At the ML-HSE06 level, CoFe$_4$S$_8$ (C2/m) shows a predicted band gap of 0.00 eV.
At the ML-DD-r²SCANH with spin-orbit coupling level, Sr$_6$Ca$_2$Nb$_4$Al$_3$O$_{22}$ (I$\bar{4}$3m) shows a predicted band gap of 0.83 eV.
According to ML-HSE06, CaTcVO$_5$ (P1) has a predicted band gap of 1.60 eV.
According to ML-HSE06, RbGaAs (P2$_1$/c) has a predicted band gap of 1.35 eV.
According to ML-HSE06, CuZn(SeO$_4$)$_2$ (P2$_1$/c) has a predicted band gap of 3.99 eV.
At the ML-HSE06 level, NaCl-type lutetium nitride shows a predicted band gap of 0.88 eV.
According to ML-HSE06, La$_3$AcO$_4$Cl$_4$ (Pmm2) has a predicted band gap of 5.69 eV.
At the ML-HSE06 level, La$_3$Hf$_2$TaN$_6$ (C2) shows a predicted band gap of 0.00 eV.
According to ML-HSE06, Y2Te3 (C2/m) has a predicted band gap of 1.16 eV.
At the ML-HSE06 level, CuPIrPtO4 (P-1) shows a predicted band gap of 0.62 eV.
At the ML-HSE06 level, La2Sc9Sn8Pd3 (P-6m2) shows a predicted band gap of 0.00 eV.
At the ML-HSE06 level, SrCdTi$_2$O$_6$ (C2/c) shows a predicted band gap of 5.03 eV.
According to ML-HSE06, NaBiWO$_4$(SO$_4$) (I$\bar{4}$) has a predicted band gap of 4.91 eV.
According to ML-HSE06+D3, C$_{28}$H$_{30}$O$_2$V$_8$Se$_8$S$_4$ (P$\bar{1}$) has a predicted band gap of 1.68 eV.
According to ML-GW (G0W0@r²SCAN), CaMnO$_2$Br (Cc) has a predicted band gap of 3.10 eV.
According to ML-DD-r²SCANH with spin-orbit coupling, Ba$_2$RuN$_4$ (Pnma) has a predicted band gap of 2.46 eV.